Machine-learning estimates, not calculations

Formula; Theory; Remark; Result
Nb2Se(100) on top of NbP(101); estimated r²SCAN+rVV10; -; work of separation (WoS) 2.1 J m⁻²
ScAuSn(110) on top of Ag2SO4(011); estimated r²SCAN+rVV10; -; work of separation (WoS) 1.74 J m⁻²
Cmcm YGe(001) on I4/mmm Bi2O2Se(112); estimated r²SCAN+rVV10; this method failed a lab check: work of separation; work of separation (WoS) 1.95 J m⁻²
NdSb(100) on top of hexagonal Si3N4(11-20); estimated r²SCAN+rVV10; this method failed a lab check: work of separation; work of separation (WoS) 1.82 J m⁻²
YPt3(100) on top of TaRu(101); estimated r²SCAN+rVV10; -; work of separation (WoS) 4.94 J m⁻²
Al(111)/VSi-terminated V3Si(001) (A15 structure) stack; estimated r²SCAN+rVV10; this method has passed no lab check, and failed one on pairs that react; interfacial cleavage energy 3.25 J m⁻²
Pt(111) on top of NaCl(110); estimated r²SCAN+rVV10; this method failed a lab check: work of separation; work of separation (WoS) 0.71 J m⁻²
NbGa3(101) on top of CaTiO3(010); estimated r²SCAN+rVV10; this method failed a lab check: work of separation; work of separation (WoS) 1.1 J m⁻²
Fm-3m GeTe(110) on I4/mmm Tb2O2Te(103); estimated r²SCAN+rVV10; -; work of separation (WoS) 0.58 J m⁻²
AlB2-type YSi2(11-20) on top of Mg3BN3(10-10); estimated r²SCAN+rVV10; this method failed a lab check: work of separation; work of separation (WoS) 1.2 J m⁻²
Nb3Au(110) on top of Cd(10-10); estimated r²SCAN+rVV10; -; work of separation (WoS) 2.91 J m⁻²
Fd-3m LaPt2(100) on P63/mmc NbSe2(0001); estimated r²SCAN+rVV10; -; work of separation (WoS) 1.72 J m⁻²
LaPd3(100) on top of TiSi2(111) [Fddd]; estimated r²SCAN+rVV10; -; work of separation (WoS) 3.56 J m⁻²
Cr(111) on top of fcc Co(111); estimated r²SCAN+rVV10; -; work of separation (WoS) 4.35 J m⁻²
TiO(201) on top of InS(010); estimated r²SCAN+rVV10; this method failed a lab check: work of separation; work of separation (WoS) 2.4 J m⁻²
Sc5Ge3(10-10) on top of TiAl(110); estimated r²SCAN+rVV10; -; work of separation (WoS) 2.62 J m⁻²
Pnma SrNbO3(010) on Pnma LaGaO3(001); estimated r²SCAN+rVV10; this method failed a lab check: work of separation; work of separation (WoS) 2.01 J m⁻²
Sr(111) on NiSi2(110) (fluorite structure); estimated r²SCAN+rVV10; this method has passed no lab check, and failed one on pairs that react; interfacial cleavage energy 2.07 J m⁻²
Li(110)/MoB(112) (α-MoB structure) stack; estimated r²SCAN+rVV10; this method has passed no lab check, and failed one on pairs that react; interfacial cleavage energy 2.39 J m⁻²
C2/m Pt3Si(11-1) on Fm-3m Co2MnGa(110); estimated r²SCAN+rVV10; -; work of separation (WoS) 3.81 J m⁻²
LaMg3(111) on top of Ta2N(0001); estimated r²SCAN+rVV10; -; work of separation (WoS) 3.13 J m⁻²
Fe(110) on top of AgCu2PS4(110); estimated r²SCAN+rVV10; this method failed a lab check: work of separation; work of separation (WoS) 2.16 J m⁻²
Ibam Ti6Ge5(110) on I4/mcm Ta2Ni(101); estimated r²SCAN+rVV10; -; work of separation (WoS) 4.89 J m⁻²
Ir3Ge7(110) on top of YZn(110); estimated r²SCAN+rVV10; -; work of separation (WoS) 2.93 J m⁻²